Surrogate-model predictions

P42/nmc HfO2(001) on P-43m Cu3TaTe4(110)
functional: estimated r2SCAN+rVV10
ideal work of separation: 0.5 J/m2